Surrogate-model predictions

Crystal  Theory  Work of separation [J/m²]
film of Pm-3m NdCd(100) on Pm-3m TbZn(110)  estimated r²SCAN+rVV10  2.25
I-42d AgAlS2(101) on I-42d ZnSnP2(100)  estimated r²SCAN+rVV10  0.6
film of Ima2 Ba2In2O5(100) on P-43m Cu3TaTe4(100)  estimated r²SCAN+rVV10  1.1
film of Im-3m Nb(100) on P6/mmm SrPd5(0001)  estimated r²SCAN+rVV10  4.68